Estimates for ideal, clean interfaces

formula; method; remark; work of separation W_sep [J m-2]
rhombohedral Y₂C(10-14)/chalcopyrite CaGeN₂(110) junction; ML-estimated r2SCAN+rVV10; this method failed a lab check: work of separation; 2.6
cubic Ir(111)/hexagonal BaAgSb(0001) junction; ML-estimated r2SCAN+rVV10; this method failed a lab check: work of separation; 1.14
WC-type MoP(10-11)/hexagonal ZnO(0001)A junction; ML-estimated r2SCAN+rVV10; this method failed a lab check: work of separation; 2.26
Ca(001) in contact with baddeleyite-type ZrO₂(−111); ML-estimated r2SCAN+rVV10; this method failed a lab check: a work of adhesion's change between two substrates; 1.31